Estimated by a model fitted to DFT

Calculations on tetragonal PbTiO3(100) with a cubic Pd3Sn(100) overlayer with ML-estimated r²SCAN+rVV10 (remark: this method failed a lab check: work of separation) yield a W_sep of 1.8 J/m². Calculations on cubic Co2MnSi(111) with an orthorhombic NiSi(001) overlayer with ML-estimated r²SCAN+rVV10 yield a W_sep of 4.3 J/m². With ML-estimated r²SCAN+rVV10, we obtain for cubic Ti3AlN(111) with a cubic VTc(100) overlayer a W_sep of 5.1 J/m². Calculations on orthorhombic CaTi2O4(001) with a tetragonal FePd(101) overlayer with ML-estimated r²SCAN+rVV10 yield a W_sep of 1.8 J/m². Calculations on tetragonal CoPt(100) with an orthorhombic CuSe2(101) overlayer with ML-estimated r²SCAN+rVV10 yield a W_sep of 2.6 J/m². With ML-estimated r²SCAN+rVV10, we obtain for orthorhombic Bi2Al4O9(010) with a tetragonal Hf5Te4(110) overlayer (remark: this method failed a lab check: work of separation) a W_sep of 1.1 J/m². With ML-estimated r²SCAN+rVV10, we obtain for I4/mcm Ir3Si(001) on Pnma Sb2S3(100) (remark: this method failed a lab check: work of separation) a W_sep of 2.2 J/m². Calculations on P6/mmm NbAu2(11-20) on I-42m Cu2ZnGeS4(001) with ML-estimated r²SCAN+rVV10 (remark: this method failed a lab check: work of separation) yield a W_sep of 1.3 J/m². With ML-estimated r²SCAN+rVV10, we obtain for GaSe(0001) (P-6m2) with a hexagonal WS2(0001) overlayer a W_sep of 0.3 J/m². Calculations on rhombohedral CaUO4(01-12) with a hexagonal SrP(10-10) overlayer with ML-estimated r²SCAN+rVV10 yield a W_sep of 1.6 J/m². Calculations on Fm-3m Pd(111) on I4/mcm Ta5Si3(110) with ML-estimated r²SCAN+rVV10 yield a W_sep of 4.9 J/m². With ML-estimated r²SCAN+rVV10, we obtain for Pm-3m HfRu(100) on P-4m2 InGaP2(100) [zincblende (110)] (remark: this method failed a lab check: work of separation) a W_sep of 3.6 J/m². Calculations on P-6m2 WC(11-20) on P63/mmc Tc(10-11) with ML-estimated r²SCAN+rVV10 yield a W_sep of 6.1 J/m². Calculations on orthorhombic AgCd2GaS4(100) with a cubic ZrRh3(110) overlayer with ML-estimated r²SCAN+rVV10 (remark: this method failed a lab check: work of separation) yield a W_sep of 2.3 J/m². With ML-estimated r²SCAN+rVV10, we obtain for orthorhombic ScSi(010) with a hexagonal Hf5Ge3(10-10) overlayer a W_sep of 2.9 J/m². With ML-estimated r²SCAN+rVV10, we obtain for Fm-3m Rb2TeCl6(100) on R-3c TeO3(01-12) a W_sep of 0.5 J/m². With ML-estimated r²SCAN+rVV10, we obtain for Pnma Pt2Ge3(100) on I-42d CdSnAs2(101) (remark: this method failed a lab check: work of separation) a W_sep of 1.7 J/m². With ML-estimated r²SCAN+rVV10, we obtain for SnSe(100) (Pnma) with a tetragonal TiAl(110) overlayer (remark: this method failed a lab check: work of separation) a W_sep of 1.3 J/m². With ML-estimated r²SCAN+rVV10, we obtain for rhombohedral LaAlO3(10-14) with a tetragonal NbAs(103) overlayer (remark: this method failed a lab check: work of separation) a W_sep of 0.9 J/m². With ML-estimated r²SCAN+rVV10, we obtain for P63/mmc Ru(0001) on P4/nmm PaAs2(001) a W_sep of 3.3 J/m². With ML-estimated r²SCAN+rVV10, we obtain for tetragonal CuBS2(101) with a hexagonal Ta5N6(10-10) overlayer (remark: this method failed a lab check: work of separation) a W_sep of 2.7 J/m². With ML-estimated r²SCAN+rVV10, we obtain for I4/mmm TiH2(112) on P63/mmc Mo2GaC(0001) a W_sep of 3.4 J/m². Calculations on trigonal TiS2(0001) with a cubic Co2MnSn(100) overlayer with ML-estimated r²SCAN+rVV10 (remark: this method failed a lab check: work of separation) yield a W_sep of 2.1 J/m². Calculations on orthorhombic SrBi2Ta2O9(100) with an orthorhombic AgCuS(010) overlayer with ML-estimated r²SCAN+rVV10 yield a W_sep of 0.7 J/m².